R-3m Tl2O (0001) covered by Fm-3m Au (100), lattice match 2 | ML-r²SCAN+rVV10 with HSE06 band edges (remark: this method failed a lab check) | hole barrier 0.9 eV
Na2 O4 Pu1 Sr1 [P2/m, No. 10], at 300 K | ML-r2SCAN meta-GGA | lattice thermal conductivity (c) 3.1 W/(m K)
Cd1 Cu2 S2 Se2 Sn1 [C2, No. 5] | ML-r2SCAN meta-GGA | vibrational free energy (298 K) -33 meV/atom
Ca2Nb2O7 [Fd-3m] | ML-GW (G0W0 from r²SCAN) | estimated least direct gap 3.3 eV
Ba1 Cu6 Sb2 [P-3m1, No. 164] | ML-r2SCAN meta-GGA | states at the Fermi level 0.30 per eV per atom
La2 Ni2 Se5 [P2_1/m, No. 11] | ML-r²SCAN+rVV10 | net magnetic moment 0.00 μB/atom
NaZrF4 [Pbcn], at 300 K | ML-r²SCAN+U | frequency below which heat is carried (50%) 57 cm-1
Np1 Rb2 Sc2 Se6 [C2/m, No. 12] | ML-r²SCAN+rVV10 shifted to the HSE06 gap | onset of direct absorption at 1 per μm 2.6 eV
Sc6CO3Sb2 [C2/m] | ML-r2SCAN meta-GGA | elastic constant (C33) 199 GPa
Ge3 H3 O6 Sc1 [Cc, No. 9] | ML-r2SCAN meta-GGA | cohesive energy 4.7 eV/atom
Ir2 Mg2 Ti1 [P6_3/m, No. 176] | ML-r2SCAN meta-GGA | density 10 g/cm³
Sc12Cu3Ni6Pd7W3 [Cm] | ML-r2SCAN meta-GGA | mean sound speed 2.7 km/s
Cl2 H18 P14 Pd1 S2 [P-1, No. 2] | ML-r²SCAN+rVV10 shifted to the HSE06 gap | refractive index at 589 nm 2.3
amorphous 37.4In2O3–32.1HfO2–15.3Ga2O3–15.3SnO2 (mol%) | ML-r²SCAN with HSE06's shift (remark: a learned potential made the glass; this method failed a lab check) | refractive index at 633 nm 2.05
a-Ge20Si15Ti24Sb41 | ML-r²SCAN+rVV10 (remark: a learned potential made the glass) | mean coordination 6
Fe1 Pt1 Rh5 Ru1 [R3c, No. 161] | ML-r2SCAN meta-GGA | interband ε2 (5 eV) 5.2
Al4 Os1 Si2 Sr2 [I4/mmm, No. 139] | ML-r2SCAN meta-GGA | interband ε2 (5 eV) 9
Tb3AgSi2 [Pnma] | ML-r2SCAN meta-GGA | bulk over shear modulus 1.7
Ge1 Rb2 Se3 [P-1, No. 2], at 300 K | ML-r2SCAN meta-GGA | lattice thermal conductivity in 100 nm grains 0.42 W/(m K)
Hg2 Mg1 Se3 [Imm2, No. 44], Sb-for-Se substitution, in the growth that favours it most | ML-r²SCAN+rVV10 with HSE06 band edges (remark: further charges may be stable) | formation energy with Fermi level at valence band top (charge -1) 2.3 eV
Au3 Co2 Ir1 Sn4 [P-4m2, No. 115] | ML-r2SCAN meta-GGA | elastic constant (C13) 94 GPa
Br4 Cu2 Na1 [Imma, No. 74] | ML-r²SCAN+rVV10 | states at Fermi level 0.59 per eV per atom
Be1 Fe1 O10 V3 [Cmmm, No. 65] | ML-r²SCAN+U | elastic constant (C33) 155 GPa
MgZn(CN2)2 [Pbca] | ML-r2SCAN meta-GGA | Poisson ratio 0.33